# Properties predicted by machine learning for known or invented materials

With ML-r2SCAN+U, we obtain for V3LiNa2Br6F6 in #62 a vibrational free energy (600 K) of -143 meV/atom.
Calculations on WBaMg2N4 in #121 with ML-r2SCAN yield a vibrational free energy (600 K) of -49 meV/atom.
With ML-r2SCAN, we obtain for CaCoO2 in P3m1 a vibrational free energy (600 K) of -69 meV/atom.
With ML-r2SCAN, we obtain for Mg3SrO4 in Cmmm a vibrational free energy (600 K) of -48 meV/atom.
Calculations on Ac2NI2Cl in #72 with ML-r2SCAN+rVV10 yield a vibrational free energy (600 K) of -198 meV/atom.
Calculations on RhIrGa9 in #83 with ML-r2SCAN yield a vibrational free energy (600 K) of -185 meV/atom.
Calculations on BeSr2Si2O7 in #113 with ML-r2SCAN yield a vibrational free energy (600 K) of -11 meV/atom.
With ML-r2SCAN, we obtain for Ra2TeSe in #54 a vibrational free energy (600 K) of -274 meV/atom.
Calculations on Ga2Ba3N4 in #15 with ML-r2SCAN yield a vibrational free energy (600 K) of -117 meV/atom.
Calculations on orthorhombic perovskite CoGdO3 with ML-r2SCAN+U yield a vibrational free energy (600 K) of -40 meV/atom.
With ML-r2SCAN, we obtain for Mn3B7O13F boracite a vibrational free energy (600 K) of 44 meV/atom.
With ML-r2SCAN, we obtain for Mg2FeZr6 in #189 a vibrational free energy (600 K) of -168 meV/atom.
Calculations on Mg3Se4 in #220 with ML-r2SCAN+rVV10 yield a vibrational free energy (600 K) of -164 meV/atom.
Calculations on AgCdF3 in P212121 with ML-r2SCAN yield a vibrational free energy (600 K) of -158 meV/atom.
Calculations on MnZnAg2O4 in #121 with ML-r2SCAN yield a vibrational free energy (600 K) of -106 meV/atom.
With ML-r2SCAN, we obtain for Au11Sn3HfBa2 in #25 a vibrational free energy (600 K) of -269 meV/atom.